Formula	Space group	Case	Functional	Remark	Result
Cu5TaO6	C2/c	at 300 K	ML-r²SCAN+U	-	lattice thermal conductivity without isotope scattering 4 W/m-K
amorphous SiO2/HfO2 interface modified by an oxide layer of 50 at.% Nb and 50 at.% Zr on a cation basis	-	-	ML-r²SCAN	a learned potential made the glass; this method failed a lab check; the HfO2 is largely crystalline	threshold voltage shift ΔV_th -0.11 V
Co4Au3	I4/mmm	(001) surface	ML-r²SCAN	-	WF 4.8 eV
Ni3P	P63/mmc	(0001) surface	an ML model of the study of adsorption in HSE06 (starting from r²SCAN's structures)	-	sulfur adsorption energy calculated with the HSE06 hybrid functional -1.7 eV
glassy Ta60Co23P13C4	-	-	ML-r²SCAN	a learned potential made the glass; the modulus is about 15% above a fully relaxed glass's	modulus of elasticity 182 GPa
HfY3N4	P2	-	ML-r²SCAN	-	room-temperature resistivity 17 μΩ·cm
Al3Zn2Pd	C2/m	neutral Zn-site vacancy (V(Zn)), zinc chemical potential at its upper limit	ML-r²SCAN	-	energy of formation 0.3 eV
Ta2CuO6	P-1	Cu vacancy hopping, ion charge: 2, path: the easiest	ML-r²SCAN on a learned potential's paths	-	E_mig 1.5 eV
Rb2CaH4(001)/ZnTe(110) heterojunction	-	-	ML-r²SCAN+rVV10 with HSE06 band edges	-	valence-band offset (Rb2CaH4 minus ZnTe) -0.3 eV
Ba6B41O13	C2	-	ML-GGA-PBEsol	-	modulus of elasticity in shear 122 GPa
As2O5	P2_12_12_1	As-site Ni (Ni(As))	ML-HSE	further charges may be stable	acceptor ionization energy (0/−) 1.6 eV
Be3Co3Rh3Se8S4	Imm2	-	ML-r²SCAN+U	-	formation energy from the elements -0.6 eV per atom
Si0.68Ta0.32O1.79N0.24 glass	-	-	ML-r²SCAN	a learned potential made the glass	estimated bandgap energy with band tails included 2.9 eV
KNbO3/Ba0.5Pb0.5Hf0.25Ti0.75O3 on KTa0.75Sb0.25O3(001)	-	-	an ML model of a dielectric-dependent hybrid with spin–orbit coupling	this method failed a lab check	valence-band offset (KNbO3 minus Ba0.5Pb0.5Hf0.25Ti0.75O3) -0.6 eV
Zr2BaO5 (100)	Pnma	-	ML-r²SCAN	-	IP 4.8 eV
Ba6Cd3InSn2P6	Cm	In and Cd on each other's sites, charge: 0	ML-r²SCAN	-	total energy change on exchanging the positions of two nearby atoms 0.0 eV